Estimates, from a fitted model

# ML-estimated elastic stiffness constant C12 [GPa]; ML-estimated Debye temperature Θ_D [K]
Mn0.481Fe2.514S3.92O0.08 = 56 373
O₀.₀₄Zr₀.₉₆N₀.₉₃₅ = 107 558
Co₀.₄₈Ir₀.₅₂ = 184 391
BaHF₂.₈Br₀.₂ = 30.1 237
MnNiRh = 148 381
AgI₃Cl₁₀ = 10.3 129
LiBrO₃ = 19.1 322
PbMg₀.₈Nb₀.₂O₃ = 87 370
RbTaTe₃ = 16.1 127
Pr₃TaW₃ = 58 187
Mo₃Sb₄.₅₆Te₂.₄₄ = 67 277
Mo₀.₉₈Co₀.₀₂ = 164 451
SeF₆ = 3.35 152
Cu₀.₉₂Au₀.₀₈ = 122 318
Ce₃GdAs₄ = 21.3 263
ZnIn = 42.9 166